Machine-learning estimates, not calculations

ML-predicted r2SCAN+rVV10 predicts that ZrTe3(001) (P21/m) on top of ZrB12(100) (Fm-3m) has a separation work of 0.8 J/m².